Task: estimate the ML-r²SCAN result for the ordered Mg0.4Hg0.6Se0.2S0.8(100) surface (I-4m2) (from the bulk band edges).
Answer: ionisation energy 5.8 eV

Q: What does ML-r2SCAN+rVV10 with HSE06 band edges give for Au(001) deposited on rutile-structured MgF2(101)?
A: The barrier height ΦBn is 3.8 eV.

Q: What does ML-r2SCAN+rVV10 give for monolayer GeS contacted by NbSe2?
A: The energy per unit area to separate the interface into unrelaxed slabs is 0.3 J/m2.

Q: What does ML-r2SCAN+U give for NiRb2Cl5 (I4mm)?
A: The heat of formation is -1.5 eV atom⁻¹.

Q: What does ML-r2SCAN with HSE06 band edges give for the 6H-SiC(0001)–ScSb interface (remark: this method failed a lab check)?
A: The barrier height ΦBn is 1.1 eV.

Q: What does ML-r²SCAN give for SnNa3Si3O9F (C2/m)?
A: The shear modulus is 40 GPa.

Q: What does an ML model of a dielectric-dependent hybrid + spin-orbit coupling give for a β-Al1.25In0.5Ga0.25O3/β-Al0.75In0.25GaO3 heterostructure, pseudomorphic on β-Ga2O3(−201) (remark: this method failed a lab check)?
A: The valence band offset Ev(β-Al1.25In0.5Ga0.25O3) − Ev(β-Al0.75In0.25GaO3) is 0.1 eV.

Task: estimate the ML-r2SCAN+U result for Co3Sn3Te2O12 (I213).
Answer: electron effective mass m* 0.6 m_0

Task: estimate the ML-r2SCAN+U result for Ni2FO6 (Pnnm).
Answer: shear modulus 63 GPa

Task: estimate the ML-GGA-PBEsol result for SnNiLa (Pnma).
Answer: estimated energy band gap 0.0 eV

Q: What does ML-r²SCAN give for Ca5BaO6 (C2/m)?
A: The electronic contribution to the dielectric constant is 3.6.

Task: estimate the ML-r2SCAN+rVV10 result for S27Se61Zn12 glass (remark: a learned potential made the glass).
Answer: formation energy per atom (E_form) -0.1 eV atom⁻¹

Q: What does ML-r²SCAN give for RhCu3Ba2 (P-6m2)?
A: The plasma energy ħω_p is 3.2 eV.

Task: estimate the ML-r²SCAN result for AgLi5B6C6 (R-3m).
Answer: mean linear CTE at 300 K 9 ppm/°C

Q: What does ML-r²SCAN give for Mn2Al2Zn2FeCo8Ir (P4mm)?
A: The heat of formation is -0.2 eV atom⁻¹.

Task: estimate the ML-r2SCAN+rVV10 result for Os(0001) deposited on B-terminated aluminium diboride-structured AlB2(0001) (remark: this method failed a lab check).
Answer: W_sep 4.4 J/m2